These calculated values have been blurred a little, so none is exact

{"formula": "monoclinic HfO2", "sg": "P21/c", "case": "tin on the hafnium site paired with strontium substituting for hafnium", "xc": "approximate HSE06", "remark": "the host may rearrange around Sn_Hf–Sr_Hf(0)", "energy of the 0/-2 transition above the valence band top [eV]": 1.47}